Machine-learning estimates, not calculations

F-43m CdS(110) on I-42m Cu2CdGeTe4(110) by surrogate r²SCAN+rVV10 => work of separation 0.69 J/m²
Hf(0001)–SiO2(101) (α-cristobalite structure) interface by surrogate r²SCAN+rVV10 (remark: this method failed a lab check: a work of adhesion's change between two substrates) => work of separation 1.28 J/m²
bcc Na(110) on an orthorhombic BaCeO3(001) substrate by surrogate r²SCAN+rVV10 (remark: this method failed a lab check: work of separation) => work of separation 0.68 J/m²
Fe(110)–Ta-terminated Ta2N(0001) (ε-Fe2N type) interface by surrogate r²SCAN+rVV10 (remark: this method has passed no lab check, and failed one on pairs that react) => work of separation 5.5 J/m²
cubic Yb(111) on a fluorite-type NiSi2(111) substrate by surrogate r²SCAN+rVV10 => work of separation 2.91 J/m²
cubic Ca(110) on a bcc Nb(110) substrate by surrogate r²SCAN+rVV10 => work of separation 1.75 J/m²
orthorhombic SrSn(001) on an orthorhombic SrCO3(001) substrate by surrogate r²SCAN+rVV10 (remark: this method failed a lab check: work of separation) => work of separation 0.81 J/m²
Fm-3m Pd(110) on Pnma YFeO3(100) by surrogate r²SCAN+rVV10 (remark: this method failed a lab check: work of separation) => work of separation 1.95 J/m²